Estimated by a model fitted to DFT

Within ML-predicted r2SCAN+rVV10, a SrRuO3 (100)/KMgH3 (110) junction (remark: this method failed a lab check: work of separation) is found to have a work of interfacial separation of 2.9 J m-2. Within ML-predicted r2SCAN+rVV10, a ZrGe2 (010)/CuGaS2 (110) junction (remark: this method failed a lab check: work of separation) is found to have a work of interfacial separation of 1.62 J m-2.